- RuSrZn [P63/mmc]: ML-r2SCAN lowest unscreened intraband plasma energy over electric-field directions 1.84 eV
- ordered Hg0.8Mg0.2S [P3m1]: ML-r2SCAN bandgap (r2SCAN, SOC not included) 0.27 eV
- Ca2Cu3 [Cmce]: ML-r2SCAN Im ε_inter at ħω = 1.5 eV 14.0
- In2HfO2N2 [Imma]: ML-r2SCAN+rVV10 magnetic moment 0.000 μB per atom
- junction between GaAs1−xPx (x = 0.1875) and In0.5Al0.5As0.8125P0.1875, (110) orientation, at the in-plane lattice constant of InP: ML-HSE06+SOC estimated energy gap of GaAs0.8125P0.1875 0.56 eV
- Ba3Fe2NdO9 [P-3m1]: ML-r2SCAN+U reflectivity at the dip wavelength 15.3 %
- AlO4Re [P21/c]: ML-r2SCAN atomic volume 9.84 A^3/atom
- SrNiGe2O6 [C2/c]: ML-r2SCAN+U and HSE06 R (below Eg) 0.088